Values estimated by a neural network for materials that may not exist (not first-principles results):

monoclinic Ag2BiScS4 [#10] | ML-DFT (r2SCAN) (remark: without LO-TO splitting) | highest optical phonon frequency at Γ: 288 cm^-1
Pm-3m Sr3SnO(110)/Cmce P(010) | ML-r2SCAN+rVV10 (remark: this method failed a lab check) | ideal work of separation (W_sep): 0.87 J/m^2